Estimated by a model fitted to DFT

Q: What does ML-r2SCAN+rVV10 give for Zr5Te4 (100) on a KErS2 (0001) substrate (remark: this method failed a lab check: work of separation)?
A: The separation work is 0.23 J/m².

Q: What does ML-r2SCAN+rVV10 give for R-3m MoB2(10-14) on R-3m Bi(0001)?
A: The separation work is 1.05 J/m².

Q: What does ML-r2SCAN+rVV10 give for MnPt (101) on a NbPd3 (112) substrate?
A: The separation work is 3.96 J/m².

Q: What does ML-r2SCAN+rVV10 give for PtSi (100) on an AlInN2 (100) [wurtzite (11-20)] substrate (remark: this method failed a lab check: work of separation)?
A: The separation work is 3.14 J/m².

Task: estimate the ML-r2SCAN+rVV10 result for SrMg (100) on a TmAu (110) substrate.
Answer: separation work 1.69 J/m²

Task: estimate the ML-r2SCAN+rVV10 result for F-43m ThNiSn(110) on Fm-3m MgO(100).
Answer: separation work 0.71 J/m²

Q: What does ML-r2SCAN+rVV10 give for Pd4Se (100) on an YRh2 (110) substrate?
A: The separation work is 3.78 J/m².

Task: estimate the ML-r2SCAN+rVV10 result for Zn (0001) on a Ge (111) substrate (remark: this method failed a lab check: work of separation).
Answer: separation work 1.43 J/m²

Q: What does ML-r2SCAN+rVV10 give for the Pt (111)–MnP-type PtSi (210) interface (remark: this method has passed no lab check, and failed one on pairs that react)?
A: The ideal work of separation (W_sep) is 3.48 J/m².

Q: What does ML-r2SCAN+rVV10 give for VN (100) on an AuI (001) substrate (remark: this method failed a lab check: work of separation)?
A: The separation work is 0.46 J/m².

Q: What does ML-r2SCAN+rVV10 give for YPt2 (111) on a V3Si (100) substrate?
A: The separation work is 4.04 J/m².

Task: estimate the ML-r2SCAN+rVV10 result for MgGeP2 (100) on a CdP2 (110) substrate.
Answer: separation work 0.8 J/m²

Task: estimate the ML-r2SCAN+rVV10 result for Fm-3m RbI(100) on Fm-3m HfO2(110).
Answer: separation work 0.63 J/m²

Q: What does ML-r2SCAN+rVV10 give for W2B (001) on an IrGe (011) substrate?
A: The separation work is 4.21 J/m².

Task: estimate the ML-r2SCAN+rVV10 result for TiGe2 (111) on a Ba2Bi2O5 (100) substrate (remark: this method failed a lab check: work of separation).
Answer: separation work 1.11 J/m²

Task: estimate the ML-r2SCAN+rVV10 result for Pm-3m NbIr3(100) on Pm-3m ScPd3(110).
Answer: separation work 4.2 J/m²

Task: estimate the ML-r2SCAN+rVV10 result for RuAl (110) on a Cs (110) substrate.
Answer: separation work 1.07 J/m²

Q: What does ML-r2SCAN+rVV10 give for P-3m1 BaMg2Bi2(0001) on P4/nmm AgLaOS(102)?
A: The separation work is 1.07 J/m².

Q: What does ML-r2SCAN+rVV10 give for LaOS (110) on an InSiTe3 (0001) substrate?
A: The separation work is 0.49 J/m².

Task: estimate the ML-r2SCAN+rVV10 result for MoO3 (100) on a LaScO3 (100) substrate.
Answer: separation work 0.61 J/m²

Q: What does ML-r2SCAN+rVV10 give for Im-3m Fe(111) on C2/m As2Te3(100) (remark: this method failed a lab check: work of separation)?
A: The separation work is 2.7 J/m².

Task: estimate the ML-r2SCAN+rVV10 result for TaN (10-10) [P-6m2] on a Sc2C (0001) substrate.
Answer: separation work 3.84 J/m²

Task: estimate the ML-r2SCAN+rVV10 result for Fm-3m ScSb(100) on Pnma SrHfO3(010) (remark: this method failed a lab check: work of separation).
Answer: separation work 1.42 J/m²

Task: estimate the ML-r2SCAN+rVV10 result for LiAlSi (110) on a Rb2Te (110) substrate.
Answer: separation work 0.49 J/m²

Q: What does ML-r2SCAN+rVV10 give for TiAl (001) on a GaF3 (11-20) substrate (remark: this method failed a lab check: work of separation)?
A: The separation work is 3.44 J/m².

Task: estimate the ML-r2SCAN+rVV10 result for the Ca (111)–caesium chloride-type RuSi (110) interface (remark: this method has passed no lab check, and failed one on pairs that react).
Answer: ideal work of separation (W_sep) 2.21 J/m²

Q: What does ML-r2SCAN+rVV10 give for BaBiO3 (010) on a tetragonal HfO2 (100) substrate?
A: The separation work is 2.01 J/m².

Q: What does ML-r2SCAN+rVV10 give for In (101) on a Ca3GeO (110) substrate (remark: this method failed a lab check: work of separation)?
A: The separation work is 1.39 J/m².

Q: What does ML-r2SCAN+rVV10 give for TiAl (110) on an Ir (110) substrate?
A: The separation work is 5.81 J/m².

Q: What does ML-r2SCAN+rVV10 give for Nb5B6 (010) on a SrTiO3 (110) substrate (remark: this method failed a lab check: work of separation)?
A: The separation work is 2.49 J/m².

Q: What does ML-r2SCAN+rVV10 give for NiGe (101) on an YIr2 (110) substrate?
A: The separation work is 3.76 J/m².

Task: estimate the ML-r2SCAN+rVV10 result for the AgMg (110)–fluorite-type BaF2 (111) interface (remark: this method failed a lab check: a work of adhesion's change between two substrates).
Answer: ideal work of separation (W_sep) 0.49 J/m²